Surrogate-model predictions for possibly hypothetical materials

Q: What does ML-r2SCAN give for V<sub>2</sub>CrReGe<sub>4</sub> in Pnc2?
A: The compression modulus is 137 GPa.

Task: estimate the ML-r2SCAN result for Ta<sub>12</sub>NbV<sub>2</sub>Re<sub>9</sub> in Pmmm.
Answer: compression modulus 271 GPa

Q: What does ML-r2SCAN give for Hf<sub>3</sub>ZrSi<sub>2</sub> in Fmm2?
A: The compression modulus is 145 GPa.

Q: What does ML-r2SCAN+U give for CuFe<sub>2</sub>Ta<sub>3</sub>O<sub>12</sub> in P-1?
A: The compression modulus is 188 GPa.